{"compound": "H1 Na3 O1 S4 W1", "space_group": "Pmn21", "method": "ML-HSE06", "optical dielectric constant": 3.47}